Estimates, from a fitted model

# ML-estimated bandgap [eV]; ML-estimated thermal conductivity [W/(m K)]; ML-estimated Debye temperature Θ_D [K]; ML-estimated optical dielectric constant; ML-estimated polycrystalline Young's modulus [GPa]
Ta3S2NO11 is 3.62 2.48 330 3.75 98
In2Ag2Se3S is 1.46 0.64 180 7.0 39.1
NaIn(PS3)2 is 2.61 1.36 220 5.2 33.2
NaTe2O6 is 2.56 3.73 380 4.08 115
Ba4Ru3S12Zr is 0.35 0.81 250 9.0 64
Sr4.6Ta4Pb0.4O15 is 4.14 1.49 370 4.23 167
BaHfV2O8 (#12) is 3.02 2.87 330 3.68 81
GaCuSe0.99SO0.01 (#122) is 2.08 3.35 300 7.0 87